Surrogate-model predictions

## rutile GeO2, +2 state of Ca atom at an interstitial site
estimated r2SCAN results
hopping barrier for long-range diffusion: 0.43 eV

## ZrO2 [P42/nmc], Ru migration by the interstitial mechanism, tetragonal, charge +3
ML-predicted r2SCAN results
migration barrier: 2.71 eV

## orthorhombic NiSi, W substituting Si and migrating via a Si vacancy
ML-r2SCAN results
activation energy for migration: 1.82 eV

## 3C-SiC, Cu_Si bound to a nearest-neighbour Si vacancy, q = 0
estimated r2SCAN results
long-range migration barrier: 3.91 eV

## polar orthorhombic HfO2, vacancy-mediated B_Hf (V_Hf partner) carrying total charge -5
ML-estimated r2SCAN results
kinetic barrier to long-range diffusion: 1.83 eV

## YOF [R-3m], Zr_Y with a neighbouring V_Y, q = -2, rhombohedral
ML-estimated r2SCAN results
rate-limiting migration barrier: 3.28 eV

## ZrN [Fm-3m], vanadium migration by the vacancy mechanism, rock-salt, on Zr's site, paired with a vacancy of Zr
ML-r2SCAN meta-GGA results
migration barrier: 3.77 eV

## SnO2, +3 state of Hf_i, rutile
surrogate r2SCAN results
diffusion barrier: 1.39 eV

## Cu, Bi_Cu–V_Cu complex, fcc
ML-estimated r2SCAN results
migration enthalpy: 0.9 eV

## TiO2 [P42/mnm], +3 state of interstitial Ta, rutile
surrogate r2SCAN results
migration barrier: 1.74 eV

## ZnO [P63mc], Fe migration by the interstitial mechanism, wurtzite, charge +3
ML-HSE06 results
migration barrier: 0.86 eV

## InP [F-43m], Te_P–V_P complex [+4], zinc-blende
estimated r2SCAN results
long-range migration barrier: 2.13 eV